formula & space group & theory & interband ε2 (1.5 eV) \\
\hline
Sc$_{2}$As & P4/nmm & ML-DFT (r2SCAN) & 14 \\
Au$_{5}$Pd$_{3}$ & Cmmm & ML-DFT (r2SCAN) & 20 \\
Sc6IrGa5 & C2/c & ML-DFT (r2SCAN) & 29 \\
ordered Cr$_{3}$In$_{1.5}$Ga$_{0.5}$Ni$_{7}$ & C2/m & ML-DFT (r2SCAN) & 33 \\
ordered Hf$_{0.0625}$Zr$_{0.9375}$ & Pm$\bar{3}$m & ML-DFT (r2SCAN) & 21 \\
Hf$_{5}$Fe$_{2}$Ni$_{5}$Ge$_{5}$Rh$_{3}$ & Cm & ML-DFT (r2SCAN) & 27 \\
Zn2Sn2As3N & C2 & ML-DFT (r2SCAN) & 6 \\
NbBi$_{2}$Te & R$\bar{3}$m & ML-r2SCAN+rVV10 & 28 \\
CaMg5Au3 & R-3m & ML-DFT (r2SCAN) & 21 \\
Ni$_{3}$Y$_{7}$ & P6$_{3}$mc & ML-DFT (r2SCAN) & 23 \\
NiNb$_{2}$As$_{3}$ & C2 & ML-DFT (r2SCAN) & 23 \\
Ni$_{18}$In$_{6}$YTb$_{2}$Sr$_{6}$ & C2/m & ML-DFT (r2SCAN) & 21 \\
Sn$_{2}$ZnPt$_{8}$ & C2/m & ML-DFT (r2SCAN) & 30 \\
SnIrLa & Imm2 & ML-DFT (r2SCAN) & 20 \\
Rh$_{3}$Co$_{3}$Ga$_{5}$La & Immm & ML-DFT (r2SCAN) & 27 \\
NiPtBa$_{3}$ & Pm$\bar{3}$m & ML-DFT (r2SCAN) & 15 \\
Cu$_{5}$Pd$_{5}$La$_{2}$ & Pmmm & ML-DFT (r2SCAN) & 29 \\
GaZn$_{6}$Y$_{2}$ & P$\bar{3}$m1 & ML-DFT (r2SCAN) & 25 \\
TiAgRuIr & R3m & ML-DFT (r2SCAN) & 32 \\
CuCoTa$_{4}$ & P4/mcc & ML-DFT (r2SCAN) & 31 \\
MgSb$_{2}$ & P2$_{1}$/m & ML-r2SCAN+rVV10 & 22 \\
antiperovskite tetracobalt nitride & - & ML-DFT (r2SCAN) & 25 \\
MgHfZrCu & P4mm & ML-DFT (r2SCAN) & 32 \\
Zn$_{5}$Ir$_{6}$Ge & Cmmm & ML-DFT (r2SCAN) & 7 \\